A fitted model's guesses for known or invented materials:

[ML-r2SCAN meta-GGA] Ru2AlAs (P4/mmm): predicted band gap = 0.00 eV
[ML-r2SCAN meta-GGA] RuGa on AlAs(001): interface energy = 0.89 J/m²
[ML-r2SCAN meta-GGA] MnSi electrode on a-ZrO2, with 7 interfacial O atoms per nm² (remark: a learned potential made the glass): unrelaxed work of separation = 2.98 J/m²
[ML-HSE06 hybrid DFT] K3Ta2TlB2O12 (Pc): predicted band gap = 2.65 eV